ML estimates for known or invented materials (not simulated directly):

CuGaI3F [P1] by ML-r2SCAN + spin-orbit coupling => valence-band spin splitting 5.54 meV
triclinic C7H10N6O8S [P-1, no. 2] by ML-r2SCAN + spin-orbit coupling => valence-band spin splitting 0.00 meV